| compound | space group | method | result |
|---|---|---|---|
| LiFeAsO4 | Pnma | ML-r2SCAN+U and HSE06 | electronic permittivity 3.16 |
| CaP2N4 | Ama2 | ML-r²SCAN | electronic permittivity by r2SCAN 4.19 |
| BeF2 | Pna21 | ML-r²SCAN | electronic permittivity 1.86 |
| LaBS3 | Pnma | ML-HSE06 | electronic permittivity 5.62 |
| Ba3Co2O4Cl2 | I4/mmm | ML-r2SCAN+U and HSE06 | electronic permittivity 3.95 |
| SrAlO3 | C2/m | ML-r²SCAN | electronic permittivity 3.04 |
| AcYO3 | Pnma | ML-r²SCAN | electronic permittivity 4.18 |
| Na2LaYGe2O8 | P4/mmm | ML-r²SCAN | electronic permittivity 3.31 |
| AgZn2AlO4 | I-42m | ML-HSE06 | electronic permittivity 3.71 |
| MgIn2SnN4 | Pc | ML-r²SCAN | electronic permittivity by r2SCAN 6.66 |
| MgPtF6 | Fm-3m | ML-r2SCANh | electronic permittivity 2.26 |
| Cu4(SO4)Te | P213 | ML-HSE06 | electronic permittivity 6.52 |
| BaYCuO2(BO3) | P4bm | ML-r2SCAN and HSE06 | electronic permittivity 3.92 |
| RbCN2H | Pbcm | ML-r²SCAN | electronic permittivity 2.51 |
| CuSnIrS4 | P4122 | ML-r2SCAN+rVV10 and PBEsol+U | electronic permittivity 12.6 |
| LaPrNd6O12 | C2/m | ML-HSE06 | electronic permittivity 3.79 |
| Ba3SrTa4S4F20 | P3m1 | ML-r²SCAN | electronic permittivity by r2SCAN 2.84 |
| TlIn5S7 | P21/m | ML-HSE06 | electronic permittivity 7.59 |
| Na2MnZr2Te6 | C2/m | ML-r2SCAN and r2SCAN+rVV10 | electronic permittivity 10.8 |
| Cs2HgSnTe4 | I-42m | ML-HSEsol | electronic permittivity 6.61 |
| SrY4MnS8 | P1 | ML-r2SCANh | electronic permittivity 5.73 |
| CaTi2O5 | C2 | ML-HSE06 | electronic permittivity 4.46 |
| Bi2InO4Cl | P4/mmm | ML-HSE06 | electronic permittivity 4.96 |
| Fr2Mg(H2P2O7)2·2H2O | P-1 | ML-r²SCAN | electronic permittivity 2.34 |
| Al2CS | I-42d | ML-r²SCAN | electronic permittivity by r2SCAN 6.15 |
| RbCa2Mo2ReO12 | P2 | ML-r²SCAN | electronic permittivity 3.38 |
| Er2O2S | Pnnm | ML-HSE06 | electronic permittivity 4.70 |
| SrLa2Se4 | I-42d | ML-r2SCAN and r2SCAN+rVV10 | electronic permittivity 7.37 |
| CaZnGe2P4 | I-4 | ML-r²SCAN | electronic permittivity 10.2 |
| Sn2SbPS6 | P42/m | ML-r²SCAN | electronic permittivity by r2SCAN 7.41 |
| C7H9N3O4 | P-1 | ML-HSE06 | electronic permittivity 2.77 |
| ordered Ba0.25Ca0.75HfO3 | Pm | ML-HSE06, on the structure from r2SCAN | electronic permittivity in HSE06 3.92 |